# ML estimates for materials that may not exist

Ca2Mg6Ag6Sn (space group P42/mnm) / ML-r2SCAN+rVV10 / G-modulus: 21.6 GPa
HfSn2 (space group I4/mmm) / ML-r2SCAN meta-GGA / G-modulus: 46.7 GPa
Ca2CuSi4 (space group Cmcm) / ML-r2SCAN meta-GGA / G-modulus: 46.4 GPa
NiB2SiO6 (space group R3) / ML-HSE06 hybrid DFT / G-modulus: 128 GPa